Surrogate-model predictions

According to estimated HSE06, the Sn_Si-Fe_i pair in beta-Si3N4 [P63/m] has a complex binding energy, Sn_Si(-1) + Fe_i(0) → Sn_Si–Fe_i(-1) of 1.73 eV.